Values estimated by a neural network.

BaCuP₂O₇ [P-1] by ML-HSE06, on the structure from r2SCAN → electronic permittivity 2.85
RbAmO₂ [R-3m] by ML-r2SCAN → electronic permittivity by r2SCAN 4.41
Cs₃K₇BaSb₄ [R3m] by ML-HSE06, on the structure from r2SCAN+rVV10 → electronic permittivity in HSE06 5.66
Rb₈AuTl₃In₅Ga₃ [R3c] by ML-r2SCAN → electronic permittivity by r2SCAN 10.9
Hf2Ge3Pb15O25 [C2/c] by ML-HSE06 → electronic permittivity 4.86
RbScCo₂O₅ [C2] by ML-r2SCAN → electronic permittivity by r2SCAN 4.82
Mg4TiN4 [P-1] by ML-HSE06, on the structure from r2SCAN → electronic permittivity in HSE06 5.14
CrWO₄ [Aea2] by ML-PBEsol+U → electronic permittivity 8.2
NaCl₃O₈ [P-4] by ML-HSE06 → electronic permittivity 2.35
TlTbZnTe₃ [Cmcm] by ML-HSE06 → electronic permittivity 8.5
CsCrP2Se5S2 [C2] by ML-r2SCAN → electronic permittivity 5.48
Na₂Li₃CoO₄ [Pnnm] by ML-r2SCANh → electronic permittivity 3.19
Be₂ZnSiSe₄ [Pmn2₁] by ML-r2SCAN → electronic permittivity by r2SCAN 6.70
InAlSe₂ICl [P3m1] by ML-r2SCAN → electronic permittivity by r2SCAN 4.72
Na₉Be₃B₁₀O₂₁(BO₃) [R3] by ML-r2SCAN → electronic permittivity by r2SCAN 2.31
C₉H₈CuN₄O₃ [P-1] by ML-r2SCAN → electronic permittivity 3.13
Bi₂TiMnO₆ [P2₁/c] by ML-r2SCAN+U and HSE06 → electronic permittivity 6.18
KPbIO₆ [P312] by ML-HSE06, on the structure from r2SCAN → electronic permittivity in HSE06 3.07
KRb₃Cd₆O₈ [Cm] by ML-HSE06 → electronic permittivity 3.75
CaTaO₄ [I4/m] by ML-PBEsol+U → electronic permittivity 3.86
ZnB₂Se₄ [Pban] by ML-r2SCAN → electronic permittivity by r2SCAN 6.54
BiSbH₂O₂ [P2] by ML-r2SCAN → electronic permittivity by r2SCAN 5.80
strontium dioxide [I4/mmm] by ML-r2SCAN → electronic permittivity by r2SCAN 3.08
SmClO₄ [Pnma] by ML-HSE06 → electronic permittivity 3.08